ML-r²SCAN gives CaSi on AlN(10-10) an interface energy per unit area of 1.7 J m⁻².